These calculated values have been blurred a little, so none is exact

1. 4H-SiC, F substituting for C next to a P_C substitution: approximate HSE06 energy of the +1/0 transition above the valence band top 2.93 eV
2. ZrO2, S on the O site paired with a O vacancy [0], monoclinic: approximate r2SCAN (remark: In HSE06, in the smaller cell, the end of a hop relaxed to below the form that HSE06's barrier counts from, so that barrier may be too low by about 0.1 eV) rate-limiting migration barrier (along [0 1 0]) 2.53 eV